Machine-learning estimates for materials that may not exist (not simulated directly):

We ran an ML model of the study of adsorption in HSE06 (starting from r²SCAN's structures) on the (10-12) surface of BiPtTe in P-3m1 and found that its adsorption energy of O by HSE06 is 1.63 eV. When a (100) slab of C₄Ru₄Ti in I4/m, #87 is calculated with an ML model of the study of adsorption in HSE06+D4 (starting from r²SCAN's structures), the adsorption energy of H by HSE06+D4 is -0.64 eV.